At the ML-r2SCAN+U level, TiW2O8 (Cm) shows an electron band mass of 1.13 m_e.
At the ML-DFT-r2SCAN level, the Ag3In/a-ZrO2 interface (remark: a learned potential made the glass) shows an unrelaxed work of adhesion of 0.53 J m-2.
According to ML-r2SCAN+rVV10, a TiSe2(0001) [P-3m1]/MgO(100) [Fm-3m] junction (remark: this method failed a lab check) has a work of interfacial separation of 0.39 J m-2.
According to ML-DFT-HSE06, NaZnCoO4 (P2/m) has an estimated energy band gap of 2.29 eV.
At the ML-DFT-r2SCAN level, ThLaN (P4/nmm) shows a shear modulus G of 34.6 GPa.
At the ML-DFT-r2SCAN level, the Al3Mg/a-ZrO2 interface, with 7 O/nm² at the interface (remark: a learned potential made the glass; this method failed a lab check) shows an effective work function (EWF) of 3.47 eV.
According to ML-DFT-r2SCAN, Hg3VO4 (P3_1) has an electron band mass of 0.72 m_e.
At the ML-r2SCAN+U+rVV10 and HSE06 level, Ca2ScO3Br (P4/nmm) shows an electronic contribution to the dielectric constant of 3.53.
According to ML-DFT-r2SCAN, ordered Zr0.5Hf0.5Mn (P4/mmm) has a shear modulus G of 39.6 GPa.
According to ML-DFT-r2SCAN, amorphous Si51Y39Ti10 oxynitride with 27% N (remark: a learned potential made the glass) has a formation energy E_f of -2.75 eV per atom.
At the ML-HSE06 + spin-orbit coupling level, the Ga0.5In0.5As–GaAs heterointerface (substrate: GaAs(001)) (remark: this method failed a lab check) shows a conduction band offset of GaAs with respect to In0.5Ga0.5As of 0.35 eV.
At the ML-r2SCAN+rVV10 level, As2Te2Se (201) (C2/m) shows a surface energy per unit area of 0.23 J m-2.
According to ML-r2SCAN with HSE06's shift, non-crystalline S-Si-Ga-Ag (18 at.% Si, 13 at.% Ga and 12 at.% Ag, balance S) (remark: a learned potential made the glass; this method failed a lab check) has an estimated optical band gap E_g from the Tauc plot of 2.39 eV.
At the ML-r2SCAN+rVV10 level, I-42d AgInS2(101) on P2/c ZnWO4(010) (remark: this method failed a lab check) shows a work of interfacial separation of 0.45 J m-2.
According to ML-r2SCAN+rVV10, non-crystalline In-Ti-Ca-O (cation ratio In:Ti:Ca = 62:26:12) (remark: a learned potential made the glass) has a density (d) of 5.73 g/cc.
According to ML-r2SCAN+rVV10, the (10-10) surface of Gd7O12 (R-3) has a surface energy per unit area of 1.12 J m-2.
At the ML-DFT-HSE06 level, ZnNiPt3O8 (R-3m) shows an electronic contribution to the dielectric constant of 5.39.
At the ML-r2SCAN+rVV10 with HSE06 band edges level, Pd3S(110) [Cmcm] on CsF(100) [Fm-3m] (remark: this method failed a lab check) shows a Schottky barrier height for electrons of 3.20 eV.
According to ML-r2SCAN+rVV10, HgIn4P4S (I-4) (at 300 K) has an isotopically pure lattice thermal conductivity of 4.4 W/m·K.
According to ML-r2SCAN+D3, amorphous As65Se25Te10 (remark: a learned potential made the glass) has an estimated E_g (without band tails) of 1.35 eV.
At the ML-r2SCAN+rVV10 level, Be3Zn9Te8SeS3 (Cm) shows a valence-band hole effective mass of 0.50 m_e.
According to ML-r2SCAN+rVV10, Hf(0001) in contact with Ta-ended Ta2N(0001) (ε-Fe2N type) (remark: this method failed a lab check) has a work of separation (WoS) of 4.86 J m-2.
According to ML-DFT-r2SCAN, NaW2N3 (R-3m) has a plasma frequency ω_p of 2.27 eV.
At the ML-r2SCAN+rVV10 level, Li2ZrNi24Ge3 (111) (P4/mmm) shows a surface energy per unit area of 2.32 J m-2.